Estimates, from a fitted model

# ML-estimated band-gap energy [eV]; ML-estimated enthalpy of formation [eV/atom]; ML-estimated volume per atom [Å³]; ML-estimated coefficient of thermal conductivity [W/mK]; ML-estimated incompressibility [GPa]
Zn$_{0.1}$Cu$_{0.9}$CrFeO$_{4}$: 1.49, -1.76, 10.22, 5.6, 169
Zn$_{2}$SmInS$_{5}$ (zinc samarium indium sulfide): 2.51, -1.30, 21.6, 1.33, 64
ScAgS$_{1.7}$Se$_{0.3}$: 1.81, -1.39, 20.0, 0.93, 71
CsTaSe6: 1.47, -0.73, 29.8, 0.62, 16.2
Ir$_{0.15}$Mo$_{0.85}$O$_{3}$ (iridium molybdenum oxide): 1.84, -1.77, 14.20, 3.82, 45.2
Cs3VO4: 4.05, -2.33, 23.3, 0.92, 30.7
Ca$_{0.9}$Eu$_{0.1}$C$_{2}$ (calcium europium carbide): 2.45, -0.19, 16.73, 5.4, 55
InP0.4Sb0.6: 0.39, -0.21, 30.4, 5.4, 57